Values estimated by a neural network for possibly hypothetical materials (not first-principles results):

| Crystal | Symmetry | Theory | Spacing between the uppermost valence band and the next one of like spin [eV] |
|---|---|---|---|
| EuMg2LiF8 | I4/mmm | ML-r2SCAN | 0.00 |